Estimates, from a fitted model

# ML-estimated static relative permittivity; ML-estimated shear modulus G [GPa]; ML-estimated band gap [eV]; ML-estimated polycrystalline Young's modulus [GPa]; ML-estimated enthalpy of formation [eV per atom]
LiO6Si2Y (P21/c, No. 14) | 8 56 7.51 139 -3.33
Li7Y3O8 | 14 65 5.87 159 -2.85
Ba2Rb2S4Co | 10 16 2.05 41.2 -1.63
InAs0.93Sb0.07 | 16 28 0.34 69 -0.28
CeNbO6Ti | 38 60 2.31 157 -3.36
MgPd3Sc2Se16Sn6 | 23 19 0.82 50 -0.74
Al0.3In0.7N | 11 75 2.01 187 -0.53
Ba3MgO9V2 | 14 50 3.28 128 -3.07
O6SbTbZn2 | 15 70 3.64 185 -2.34
Cu2O5Pr2 (Pna21, No. 33) | 18 52 1.84 139 -2.43
BaCaMo2O8 | 10 31 4.43 79 -2.67
Tl3SbSe3 | 34 6.4 1.26 17.3 -0.35
Ag2AlO4Sc | 11 52 3.36 137 -2.37
IrSe6TiV2 | 24 32 0.26 79 -0.83
Rb3TeBr3O12 | 6.9 11 4.02 28.9 -0.77
La2MgMnO8Si | 15 67 2.43 168 -3.23
Nd4O20P2PdZr4 | 16 55 2.93 147 -3.37
HoS6SnTa | 21 26 1.26 62 -1.24
BrCaH4O6Re | 6.4 14 3.27 36.6 -1.59
BErMoO6 (P21/c, No. 14) | 12 49 3.45 125 -2.78
B2O6ZnZr | 13 76 5.58 203 -2.86
NiCuSeCl2O3 | 6.7 19 2.44 50.1 -0.95
Ba3O12SmTa3 (R-3, No. 148) | 29 66 4.28 169 -3.38
Ca0.88MnO3Sr0.12 | 38 100 1.45 247 -2.58
TiCuO3 | 19 51 2.52 135 -2.30
DyO6SbTi | 19 75 3.32 198 -2.88
Ba3Nb4O15Sr2 | 57 60 3.77 156 -3.20
InKO6Si2 | 7.3 50 5.25 126 -2.74
Ga0.85In0.15N | 10 100 2.77 246 -0.61
TiAlTaSe6 | 34 21 0.49 51 -1.01
P0.8Sb0.2 | 18 25 0.45 61 -0.04
Na6O7Ti2 | 8 30 4.18 76 -2.48